Machine-learning estimates, not calculations

YOF, W interstitial carrying total charge +2, rhombohedral; estimated HSE06; migration barrier 1.97 eV
litharge-type SnO, Si_O–V_O pair carrying total charge 0; surrogate HSE06; kinetic barrier to long-range diffusion 1.89 eV